Machine-learning estimates, not calculations

Calculations on a nitrogen substitutional on carbon complexed with a gold substitutional on carbon in 4H-SiC (space group P63mc) with ML-estimated HSE06 hybrid DFT yield a pair binding energy for Au_C (q = -2) + N_C (q = +1) ⇌ (Au_C–N_C) (q = -1) (positive if bound) of 1.31 eV.

With ML-estimated HSE06 hybrid DFT, we obtain for Nb on Al's site next to a vacancy of Al in alpha-Al2O3 (space group R-3c) (remark: shallow levels aren't counted) a trap level Et − Ev (+/0) of 1.06 eV.

With ML-predicted HSE06 hybrid DFT, we obtain for an yttrium substitutional on hafnium complexed with a rhenium substitutional on hafnium in monoclinic HfO2 (space group P21/c) (remark: shallow levels aren't counted) a trap level Et − Ev (0/-) of 3.95 eV.

Calculations on an oxygen antisite on the zirconium site complexed with a calcium substitutional on zirconium in baddeleyite (ZrO2) with surrogate HSE06 hybrid DFT yield a pair binding energy for Ca_Zr (q = -2) + O_Zr (q = +1) ⇌ (Ca_Zr–O_Zr) (q = -1) (positive if bound) of 1.18 eV.

With ML-predicted HSE06 hybrid DFT, we obtain for a silicon substitutional on boron complexed with a phosphorus substitutional on boron in cubic BN a pair binding energy for EF at the CBM (positive if bound) of 1.75 eV.

With ML-HSE06 hybrid DFT, we obtain for a lithium interstitial defect complexed with a strontium substitutional on indium in bixbyite In2O3 (remark: shallow levels aren't counted) a trap level Et − Ev (+/0) of 0.35 eV.

With ML-estimated HSE06 hybrid DFT, we obtain for a substitutional calcium atom complexed with a substitutional silver atom in cubic C (space group Fd-3m) a pair binding energy for Ag_C (q = 0) + Ca_C (q = +1) ⇌ (Ag_C–Ca_C) (q = +1) (positive if bound) of 7.49 eV.

With estimated HSE06 hybrid DFT, we obtain for a rhenium substitutional on zirconium complexed with an aluminum substitutional on hafnium in monoclinic ordered Hf0.5Zr0.5O2 (space group Pc) (alloy with ordered site occupancy) a pair binding energy for EF at the CBM (positive if bound) of -0.27 eV.

Calculations on cobalt interstitial migration in ordered crystalline InGaZnO4 (q = 0) with surrogate HSE06 hybrid DFT yield a migration barrier of 0.35 eV.

Calculations on Sc on Be's site next to Ta on Be's site in wurtzite BeO (space group P63mc) with surrogate HSE06 hybrid DFT (remark: shallow levels aren't counted) yield a trap depth Ec − Et (3+/2+) of 6.34 eV.

Calculations on silicon-vacancy-assisted migration of silicon-site boron in Si (q = +1) with estimated HSE06 hybrid DFT yield a migration barrier of 2.13 eV.

Calculations on Si on Ga's site next to interstitial Be in wurtzite GaN (space group P63mc) with ML-predicted HSE06 hybrid DFT yield a pair binding energy for Si_Ga (q = +1) + Be_i (q = +2) + 2 e⁻ ⇌ (Si_Ga–Be_i) (q = +1) (positive if bound) of -0.2 eV.